# Neural-network predictions for known or invented materials (not simulated directly)

According to ML-r²SCAN+rVV10, Ca3ZnSe4 (No. 215) (at a temperature of 300 K) has a thermal-conductivity-weighted median phonon lifetime of 8 ps.
At the ML-r²SCAN + SOC level, Tl2Pb(TeO3)2 (R-3m) shows a SOC-induced valence-band spin splitting of 0.0 meV.
According to ML-r2SCAN, magnesium chloride (No. 141) has a vibrational free energy F_vib at T = 298 K of -9 meV per atom.
According to ML-r²SCAN+rVV10, Sn3N3BrF2 (No. 166) has a net magnetic moment μ of 0.00 μ_B/atom.
At the ML-r²SCAN+rVV10 shifted to the HSE06 gap level, K2Zn3Cu6I2Br12 (I-42m) shows an index of refraction at 589 nm for light polarized perpendicular to the c-axis of 2.0.
At the ML-r2SCAN level, Cu5In4Ir (No. 123) (remark: probably metallic, and in good metals electrons carry most of the heat) shows a minimal lattice thermal conductivity (k_min) of 0.67 W m⁻¹ K⁻¹.
At the ML-r2SCAN level, Y2Ni2Ga3 (No. 148) shows a C11 of 152 GPa.
According to ML-r2SCAN, Sb2Te2O9 (No. 9) has a largest squared thickness coupling factor of 1.9 %.